{"formula": "amorphous SiO2/HfO2 with a mixed-oxide dipole layer (50% Ag, 50% Sr)", "xc": "ML-r2SCAN", "remark": "a learned potential made the glass; this method failed a lab check; the HfO2 is largely crystalline", "threshold shift [V]": -1.17}
{"formula": "amorphous SiO2/HfO2 with a mixed-oxide dipole layer (75% Ra, 25% Sr)", "xc": "ML-r2SCAN", "remark": "a learned potential made the glass; this method failed a lab check; the HfO2 is largely crystalline", "threshold shift [V]": -1.19}
{"formula": "amorphous SiO2/HfO2 with a mixed-oxide dipole layer (75% Ti, 25% Tl)", "xc": "ML-r2SCAN", "remark": "a learned potential made the glass; this method failed a lab check; the HfO2 is largely crystalline", "threshold shift [V]": -0.35}
{"formula": "amorphous SiO2/HfO2 with a mixed-oxide dipole layer (50% Ga, 50% Rb)", "xc": "ML-r2SCAN", "remark": "a learned potential made the glass; this method failed a lab check; the HfO2 is largely crystalline", "threshold shift [V]": -1.01}
{"formula": "amorphous SiO2/HfO2 with a mixed-oxide dipole layer (75% Al, 25% Tm)", "xc": "ML-r2SCAN", "remark": "a learned potential made the glass; this method failed a lab check; the HfO2 is largely crystalline", "threshold shift [V]": 0.03}
{"formula": "amorphous SiO2/HfO2 with a mixed-oxide dipole layer (50% Lu, 50% Sm)", "xc": "ML-r2SCAN", "remark": "a learned potential made the glass; this method failed a lab check; the HfO2 is largely crystalline", "threshold shift [V]": -0.37}
{"formula": "amorphous SiO2/HfO2 with a mixed-oxide dipole layer (50% Nd, 50% Zr)", "xc": "ML-r2SCAN", "remark": "a learned potential made the glass; this method failed a lab check; the HfO2 is largely crystalline", "threshold shift [V]": -0.35}
{"formula": "amorphous SiO2/HfO2 with a mixed-oxide dipole layer (75% Sr, 25% W)", "xc": "ML-r2SCAN", "remark": "a learned potential made the glass; this method failed a lab check; the HfO2 is largely crystalline", "threshold shift [V]": -0.91}
{"formula": "amorphous SiO2/HfO2 with a mixed-oxide dipole layer (50% Ac, 50% Nb)", "xc": "ML-r2SCAN", "remark": "a learned potential made the glass; this method failed a lab check; the HfO2 is largely crystalline", "threshold shift [V]": -0.39}
{"formula": "amorphous SiO2/HfO2 with a mixed-oxide dipole layer (75% Lu, 25% La)", "xc": "ML-r2SCAN", "remark": "a learned potential made the glass; this method failed a lab check; the HfO2 is largely crystalline", "threshold shift [V]": -0.35}
{"formula": "amorphous SiO2/HfO2 with a mixed-oxide dipole layer (75% Sn, 25% Li)", "xc": "ML-r2SCAN", "remark": "a learned potential made the glass; this method failed a lab check; the HfO2 is largely crystalline", "threshold shift [V]": -0.27}
{"formula": "amorphous SiO2/HfO2 with a mixed-oxide dipole layer (75% Ag, 25% Al)", "xc": "ML-r2SCAN", "remark": "a learned potential made the glass; this method failed a lab check; the HfO2 is largely crystalline", "threshold shift [V]": -0.80}
{"formula": "amorphous SiO2/HfO2 with a mixed-oxide dipole layer (50% In, 50% Ta)", "xc": "ML-r2SCAN", "remark": "a learned potential made the glass; this method failed a lab check; the HfO2 is largely crystalline", "threshold shift [V]": -0.12}
{"formula": "amorphous SiO2/HfO2 with a mixed-oxide dipole layer (75% Ti, 25% Ce)", "xc": "ML-r2SCAN", "remark": "a learned potential made the glass; this method failed a lab check; the HfO2 is largely crystalline", "threshold shift [V]": -0.30}
{"formula": "amorphous SiO2/HfO2 with an oxide layer of 75% Pa and 25% Ce", "xc": "ML-r2SCAN", "remark": "a learned potential made the glass; this method failed a lab check; the HfO2 is largely crystalline", "threshold shift [V]": -0.37}
{"formula": "amorphous SiO2/HfO2 with a mixed-oxide dipole layer (75% Lu, 25% U)", "xc": "ML-r2SCAN", "remark": "a learned potential made the glass; this method failed a lab check; the HfO2 is largely crystalline", "threshold shift [V]": -0.14}